Rough figures, taken from calculations and perturbed at random.

The predicted charge-state transition level (5+/3+) referenced to the VBM for C on O's site next to La on Zr's site in monoclinic ZrO2 (P21/c) (remark: the host may rearrange around C_O–La_Zr(+5); C_O–La_Zr(+5) may not be converged), using approximate HSE06 hybrid DFT, is 3.30 eV.
Estimated energy barrier for migration along [0 0 1] for interstitial P diffusion in rutile GeO2 (P4_2/mnm, #136, charge state +5) (remark: r2SCAN's barrier changed by +0.40 eV from the smaller supercell to the larger, so it may not be converged in the cell's size) (approximate r2SCAN meta-GGA): 1.7 eV.
In this work, the segregation energy relative to bulk silicon for Te incorporated on Ge or Si sites at the boundary between the Si0.5Ge0.5 layer and the underlying Si(001) (incorporated dose: 1.69x10^14 at/cm2) (remark: the alloy is an ordered stand-in) at the approximate r2SCAN meta-GGA level is -0.01 eV.
In the approximate HSE06 hybrid DFT description of Li on Ga's site next to P on N's site in wurtzite GaN (P63mc) (remark: Li_Ga–P_N can rearrange into a lower defect), the binding energy E_b (positive means attraction) for neutral pair from neutral constituents is about 1.8 eV.
The approximate HSE06 + SOC conduction-band offset (second layer minus the first layer) for the junction between Ge0.5625Si0.4375 and Ge0.0625Si0.9375 on a (001) Si0.75Ge0.25 substrate is about -0.10 eV.
In this work, the valence-band offset (first layer minus the second layer) for LaInO3/BaZrO3 on BaZrO3(001) at the approximate dielectric-dependent hybrid + SOC level is about 0.23 eV.
We report the approximate HSE06 hybrid DFT binding energy E_b (positive means attraction) for neutral pair from neutral constituents for a complex of La replacing Zr and Ti replacing Zr in monoclinic ZrO2 (P2_1/c, #14) as 0.4 eV.
If you need the dopant energy at the interface relative to that in bulk GaN for substitutional Cd on the Al or Ga site at the AlN/GaN(0001) heterointerface (incorporated dose: 2.85x10^14 at/cm2), approximate r2SCAN meta-GGA gives about -0.10 eV.
The approximate HSE06 hybrid DFT functional places the dopant energy difference (Si0.5Ge0.5 interior minus Ge interior) for Bi substituting for Ge or Si at the interface between Si0.5Ge0.5 and the Ge(001) substrate (incorporated dose: 1.55x10^14 at/cm2) (remark: the alloy is an ordered stand-in) at -0.05 eV.
Within approximate r2SCAN meta-GGA, the metastable acceptor ionization energy (0/-) for a complex of F replacing O and a vacancy on the Al sublattice in rhombohedral perovskite LaAlO3 (remark: the host may rearrange around F_O–v_Al(0)) comes to about -0.07 eV.
System: N on O's site next to interstitial H in hexagonal La2O3 (P-3m1) (remark: N_O–H_i(+5) may not be converged; the host may rearrange around N_O–H_i(+2)); functional: approximate HSE06 hybrid DFT; charge-state transition level (5+/2+) under the CBM: 3.80 eV.
Question: For the Ru host with Pb solute at T = 400 K, what is the lowest site segregation energy ΔE_seg in approximate r2SCAN meta-GGA? Answer: -1.44 eV.
